Learned estimates of DFT results for materials that may not exist (not simulated directly)

Calculations on Nb2RbSi4 [Imm2, no. 44] with ML-r2SCAN yield an imaginary part of the interband dielectric function at 1.25 eV of 14.
With ML-r2SCAN, we obtain for Mg6Pt2Sn [Immm, no. 71] an imaginary part of the interband dielectric function at 1.25 eV of 38.
With ML-r2SCAN, we obtain for Hf2Sb2TaTi [P4mm, no. 99] an imaginary part of the interband dielectric function at 1.25 eV of 27.
With ML-r2SCAN, we obtain for Ag3NiPdRh3Zn [P63/m, no. 176] an imaginary part of the interband dielectric function at 1.25 eV of 39.
Calculations on CuMg6Pt2 [P-3m1, no. 164] with ML-r2SCAN yield an imaginary part of the interband dielectric function at 1.25 eV of 17.
With ML-r2SCAN, we obtain for Y2NiRh2Si3 [Amm2] an imaginary part of the interband dielectric function at 1.25 eV of 26.
Calculations on C3Li2Zn2 [P-3m1, no. 164] with ML-r2SCAN yield an imaginary part of the interband dielectric function at 1.25 eV of 4.5.
Calculations on Rh2Si2Y [Fddd, no. 70] with ML-r2SCAN yield an imaginary part of the interband dielectric function at 1.25 eV of 22.
With ML-r2SCAN, we obtain for CaNi9Ti2 [P4/mmm, no. 123] an imaginary part of the interband dielectric function at 1.25 eV of 42.
With ML-r2SCAN, we obtain for AuCa4Ga [C2/c, no. 15] an imaginary part of the interband dielectric function at 1.25 eV of 23.
Calculations on Mg2Rh2In3 [C2/m] with ML-r2SCAN yield an imaginary part of the interband dielectric function at 1.25 eV of 22.
With ML-r2SCAN, we obtain for Ag2Mg9Sr [I41/amd, no. 141] an imaginary part of the interband dielectric function at 1.25 eV of 38.
Calculations on AsMnZr [I4/mmm, no. 139] with ML-r2SCAN yield an imaginary part of the interband dielectric function at 1.25 eV of 26.
Calculations on Hf3Si4Zn2 [C2/m, no. 12] with ML-r2SCAN yield an imaginary part of the interband dielectric function at 1.25 eV of 32.
Calculations on Au5HfNi2RhZn5 [Fm-3m, no. 225] with ML-r2SCAN yield an imaginary part of the interband dielectric function at 1.25 eV of 24.
With ML-r2SCAN, we obtain for Fe9Si2Te6Y6Zn9 [Fmm2, no. 42] an imaginary part of the interband dielectric function at 1.25 eV of 21.